Estimates from a network trained on simulations for real and hypothetical materials (not simulated directly).

[ML-DFT-r2SCAN] Ca7Nb16N32 (1 0 -1) surface (#6): adsorption energy of O by r2SCAN = -0.03 eV
[ML-DFT-r2SCAN] RbInZrF6 (P-31c): energy of formation = -3.31 eV per atom
[ML-DFT-r2SCAN] Sr3RuO6 (#14) (remark: without LO-TO splitting): top optical phonon = 700 cm⁻¹
[ML-DFT-r2SCAN] SrCu2Al2Si (#65): resistivity at 300 K = 14.7 μΩ cm
[an ML model of the study of adsorption in HSE06 (starting from r²SCAN's structures)] Ga5Co (0 1 0) surface (#65): adsorption energy of H by HSE06 = 0.05 eV
[ML-r²SCAN+U and HSE06] SrMnWO6 (#2): static permittivity = 14.6
[ML-DFT-r2SCAN] Cr4Y5Zn (#123): energy of formation = 0.03 eV per atom
[ML-HSE06 + spin-orbit coupling] AlGaN (Al content 6.25%)/InGaN (In content 25%) interface, (0001) orientation, at the in-plane lattice constant of GaN (remark: this method failed a lab check): hole barrier from the first layer into the second = -0.34 eV
[ML-DFT-r2SCAN] Zn2BiRhO4 (I-42m), (101) surface: surface energy = 0.66 J/m²
[ML-DFT-r2SCAN] Ca2Y12In3P9N (P1), neutral In vacancy, In-rich: defect formation energy = 1.10 eV
[ML-r²SCAN with HSE06 band edges] YAu on GaN(0001) (remark: this method failed a lab check): electron barrier = 1.12 eV
[ML-r²SCAN+rVV10] Cs2BaTe2 (Ibam): energy of formation = -1.49 eV per atom
[ML-r²SCAN with HSE06 band edges] Li2Be4SiP2 (#139), substitutional Zn impurity at the Si site, growth conditions giving the lowest defect formation energy (remark: further charges may be stable): formation energy with Fermi level in mid gap = 1.12 eV
[ML-r²SCAN with HSE06 band edges] KAsSeO6 (#149), substitutional Cr impurity at the As site, growth conditions giving the lowest defect formation energy (remark: further charges may be stable): formation energy with Fermi level in mid gap = 0.90 eV
[ML-DFT-r2SCAN] ErNi4Pt (#164): resistivity at 300 K = 18.4 μΩ cm
[ML-DFT-r2SCAN] GeRuO4 (#63): mean lattice thermal conductivity with one isotope of each element at 300 K by the Boltzmann equation in r2SCAN = 30.9 W/(m K)